Estimates from a network trained on simulations.

When SiN:H glass (51 at.% Si, 38 at.% N and 11 at.% H, mass density 2.465 g cm⁻³) is calculated with ML-DFT-r2SCAN (remark: a learned potential made the glass), the low-frequency dielectric constant is 10.0.
We ran ML-DFT-r2SCAN on Hf–Sr–Ta–O glass (21.6 at.% Hf, 10.1 at.% Sr, 4.3 at.% Ta and 64 at.% O) (remark: a learned potential made the glass) and found that its low-frequency dielectric constant is 16.6.
We ran ML-DFT-r2SCAN on La–Hf–Ti–O glass (17.8 at.% La, 16.7 at.% Hf, 1.8 at.% Ti and 63.7 at.% O) (remark: a learned potential made the glass) and found that its low-frequency dielectric constant is 22.4.
When GeAsSe glass (atomic ratio Ge:As:Se = 24:10:66) is calculated with ML-DFT-r2SCAN (remark: a learned potential made the glass), the low-frequency dielectric constant is 8.4.
We ran ML-DFT-r2SCAN on Hf–Si–Ta–O glass (20.3 at.% Hf, 8.8 at.% Si, 3.6 at.% Ta and 67.3 at.% O) (remark: a learned potential made the glass) and found that its low-frequency dielectric constant is 13.2.
We ran ML-DFT-r2SCAN on In–Si–O glass (38.1 at.% In, 1.6 at.% Si and 60.3 at.% O) (remark: a learned potential made the glass) and found that its low-frequency dielectric constant is 15.7.
When Ba–Si–Al–O glass (17.8 at.% Ba, 15.8 at.% Si, 6.9 at.% Al and 59.6 at.% O) is calculated with ML-DFT-r2SCAN (remark: a learned potential made the glass), the low-frequency dielectric constant is 10.3.
When Si27Ti6.3O66.7 glass is calculated with ML-DFT-r2SCAN (remark: a learned potential made the glass), the low-frequency dielectric constant is 4.96.
When amorphous Hf88Ni12 oxide is calculated with ML-DFT-r2SCAN (remark: a learned potential made the glass), the low-frequency dielectric constant is 19.1.
We ran ML-DFT-r2SCAN on Zr–Y–W–O glass (19.1 at.% Zr, 8.6 at.% Y, 5.3 at.% W and 67 at.% O) (remark: a learned potential made the glass) and found that its low-frequency dielectric constant is 20.6.
We ran ML-DFT-r2SCAN on Ti–Ga–P–La–O glass (19.6 at.% Ti, 9.3 at.% Ga, 4.5 at.% P, 1 at.% La and 65.7 at.% O) (remark: a learned potential made the glass) and found that its low-frequency dielectric constant is 17.8.
We ran ML-DFT-r2SCAN on GeAsSe glass (atomic ratio Ge:As:Se = 18:56:26) (remark: a learned potential made the glass) and found that its low-frequency dielectric constant is 14.0.
When Sn–Zn–Al–O glass (22.4 at.% Sn, 9.3 at.% Zn, 5.6 at.% Al and 62.6 at.% O) is calculated with ML-DFT-r2SCAN (remark: a learned potential made the glass), the low-frequency dielectric constant is 13.8.
We ran ML-DFT-r2SCAN on SiSeS glass (atomic ratio Si:Se:S = 21:65:14) (remark: a learned potential made the glass) and found that its low-frequency dielectric constant is 5.99.
We ran ML-DFT-r2SCAN on GeAsTe glass (atomic ratio Ge:As:Te = 31:17:52) (remark: a learned potential made the glass) and found that its low-frequency dielectric constant is 23.5.
When GaGeSe glass (atomic ratio Ga:Ge:Se = 28:49:23) is calculated with ML-DFT-r2SCAN (remark: a learned potential made the glass), the low-frequency dielectric constant is 18.3.
We ran ML-DFT-r2SCAN on Zn–Ga–Si–O glass (25.7 at.% Zn, 14.6 at.% Ga, 4 at.% Si and 55.7 at.% O) (remark: a learned potential made the glass) and found that its low-frequency dielectric constant is 11.2.
When Ta–Nb–W–O glass (14.7 at.% Ta, 11 at.% Nb, 2.5 at.% W and 71.8 at.% O) is calculated with ML-DFT-r2SCAN (remark: a learned potential made the glass), the low-frequency dielectric constant is 19.8.
We ran ML-DFT-r2SCAN on Ti–Al–Hf–Ta–O glass (25 at.% Ti, 4.7 at.% Al, 2.4 at.% Hf, 1.7 at.% Ta and 66.2 at.% O) (remark: a learned potential made the glass) and found that its low-frequency dielectric constant is 25.3.
We ran ML-DFT-r2SCAN on BiSe glass (atomic ratio Bi:Se = 18:82) (remark: a learned potential made the glass) and found that its low-frequency dielectric constant is 16.3.
When Si–Bi–O–N glass (28.1 at.% Si, 11.5 at.% Bi, 34.4 at.% O and 26 at.% N) is calculated with ML-DFT-r2SCAN (remark: a learned potential made the glass), the low-frequency dielectric constant is 10.9.
We ran ML-DFT-r2SCAN on amorphous Al40Se37Si23 (remark: a learned potential made the glass) and found that its low-frequency dielectric constant is 10.7.
We ran ML-DFT-r2SCAN on In–Ta–Y–O glass (24.8 at.% In, 7.4 at.% Ta, 4.8 at.% Y and 63 at.% O) (remark: a learned potential made the glass) and found that its low-frequency dielectric constant is 18.1.
We ran ML-DFT-r2SCAN on amorphous Sn66W18In16 oxide (remark: a learned potential made the glass) and found that its low-frequency dielectric constant is 14.7.